Estimated by a model fitted to DFT

Calculations on a complex of a Ca interstitial and a N-on-F substitution in fluorite CaF2 with surrogate hybrid DFT (HSE06) (remark: shallow levels aren't counted) yield an E(2+/3+) - E_VBM of 1.91 eV.

With surrogate hybrid DFT (HSE06), we obtain for O on As's site next to Si on B's site in cubic BAs [F-43m] (remark: shallow levels aren't counted) an E(0/+) - E_VBM of 0.49 eV.

Calculations on Ti on In's site next to interstitial vanadium (V, which isn't a vacancy) in bixbyite In2O3 [Ia-3] with ML-estimated hybrid DFT (HSE06) (remark: shallow levels aren't counted) yield an E(3+/4+) - E_VBM of 1.75 eV.

With estimated hybrid DFT (HSE06), we obtain for a complex of a Cd-on-Hf substitution and a C-on-Hf substitution in m-HfO2 (remark: shallow levels aren't counted) an E(6−/4−) - E_VBM of 5.48 eV.

Calculations on a complex of an Y-on-B substitution and a Ca-on-B substitution in h-BN [P63/mmc] with ML-predicted hybrid DFT (HSE06) (remark: shallow levels aren't counted) yield an E(−/0) - E_VBM of 2.58 eV.

Calculations on a complex of a F-on-O substitution and a C-on-Sr substitution in tetragonal SrTiO3 with estimated hybrid DFT (HSE06) (remark: shallow levels aren't counted) yield an E(3+/4+) - E_VBM of 0.34 eV.

With ML-hybrid DFT (HSE06), we obtain for a complex of a Fe interstitial and a Se-on-O substitution in C-type Sc2O3 (remark: shallow levels aren't counted) an E(5+/6+) - E_VBM of 0.05 eV.

Calculations on a complex of a Si-on-Zn substitution and a Ca-on-Ga substitution in Ga1 In1 O4 Zn1 [P2/m] (ordered alloy structure) with ML-estimated hybrid DFT (HSE06) (remark: shallow levels aren't counted) yield an E(+/2+) - E_VBM of 0.02 eV.

Calculations on a complex of an I-on-O substitution and a Cu-on-La substitution in hexagonal La2O3 with ML-estimated hybrid DFT (HSE06) (remark: shallow levels aren't counted) yield an E(3−/−) - E_VBM of 4.86 eV.

With estimated hybrid DFT (HSE06), we obtain for a complex of a Sn-on-Si substitution and a Ca-on-Si substitution in beta-Si3N4 (remark: shallow levels aren't counted) an E(0/+) - E_VBM of 0.31 eV.

Calculations on a complex of a Cr interstitial and a Ga-on-Ti substitution in rutile TiO2 [P42/mnm] with surrogate hybrid DFT (HSE06) (remark: shallow levels aren't counted) yield an E(−/0) - E_VBM of 3.16 eV.

Calculations on a complex of a Hf-on-Zn substitution and a Fe-on-Zn substitution in wurtzite ZnO [P63mc] with ML-estimated hybrid DFT (HSE06) (remark: shallow levels aren't counted) yield an E(2+/3+) - E_VBM of 0.83 eV.